compound & symmetry & theory & electronic permittivity \\
\hline
Bi2AlAsP2O12 & No. 152 & ML-DFT-r2SCAN & 3.67 \\
KSbSiS4 & No. 19 & ML-DFT-HSE06 & 4.89 \\
Cu2Ba3K2Sb2S10 & No. 12 & ML-r2SCAN and r2SCAN+rVV10 & 5.73 \\
NbYON2 & No. 26 & ML-DFT-r2SCAN & 8.1 \\
Ca2Ba3Si2N6 & No. 15 & ML-DFT-HSE06 & 5.05 \\
ordered Ba0.5Sr0.5CrO4 & No. 162 & ML-DFT-HSE06 & 3.10 \\
PtIrHgHfBr13 & No. 4 & ML-PBE0 & 4.25 \\
Ca2ZnAlO7P & No. 4 & ML-r2SCANh & 2.74 \\
Nd2OTeF2 & No. 176 & ML-DFT-HSE06 & 4.97 \\
yttrium aluminum carbide (YAl3C3) & No. 194 & ML-DFT-r2SCAN & 10.4 \\
lithium beryllium arsenide (LiBeAs) & No. 4 & ML-DFT-HSE06 & 8.3 \\
Th3CeSbS10 & No. 9 & ML-DFT-HSE06 & 7.78 \\